Surrogate-model predictions for real and hypothetical materials (not simulated directly).

Compound & Symmetry & Functional & Remark & Predicted band gap [eV] \\
\hline
ScI3 (scandium triiodide) & R-3 & ML-G0W0 with spin-orbit coupling & - & 3.59 \\
C10H6O2S2 & P2_1/c & ML-HSE06 & - & 2.91 \\
Sc3AuC2 & P63/mmc & ML-HSE06 & - & 0.00 \\
K3Cr2Cl7 & I4/mmm & ML-HSE06 & - & 0.00 \\
NiFe2Mg7F22 & Pm & ML-GW (G0W0 from r2SCAN) & - & 5.76 \\
Bi2ZnRb5K2At2 & R-3m & ML-HSE06 & - & 0.80 \\
AlBe2CuSe4 & P4_2mc & ML-HSE06 & - & 3.02 \\
CuRbCsBr3Cl & P-4m2 & ML-HSE06 & - & 1.72 \\
BiTbSe3 & R3m & ML-HSE06 & 4f levels left out & 1.61 \\
Zr8Ti8Sn4Ge3N & Pm & ML-HSE06 & - & 0.00 \\
C15H15IAg2O4 & Cc & ML-HSE06 & - & 3.69 \\
AgVF6 & R-3 & ML-DD-r2SCANH with spin-orbit coupling & - & 3.51 \\
VAgKBr6 & C2 & ML-HSE06 & - & 1.26 \\
Rh2(TeO4)3 & R-3 & ML-HSE06 & - & 2.57 \\
CsNiAsO4 & R-3 & ML-HSE06 & - & 4.82 \\
WNd3O7 & C222_1 & ML-HSE06 & 4f levels left out & 1.43 \\
GaSbO2 & P6_3/mmc & ML-HSE06 & - & 0.00 \\
C12H11IO & P-1 & ML-HSE06 & - & 3.73 \\
Mg9Te2SeO6 & Cmm2 & ML-DD-RSH-CAM with spin-orbit coupling & - & 3.46 \\
VMnKP4O14 & I4mm & ML-GW (G0W0 from r2SCAN) & - & 2.98 \\
BaCaGa4P2Pd2 & Cmc2_1 & an ML model of an optimally tuned hybrid & - & 0.26 \\
NiMoCuO4 & P41 & ML-HSE06 & - & 1.53 \\
LaNiB3O7 & Cmme & ML-HSE06 & - & 5.07 \\
SnCdNa2Se4 & C222_1 & ML-HSE06 & - & 2.18 \\